A fitted model's guesses for possibly hypothetical materials.

Compound & Space group & Case & Method & Remark & Formation energy with Fermi level in mid gap [eV] \\
\hline
WMoS4 & P-6m2 & Au atom occupying a S lattice site (AuS), under the most favorable growth conditions for the defect & ML-r2SCAN+rVV10 with HSE06 band edges & further charges may be stable & 1.85 \\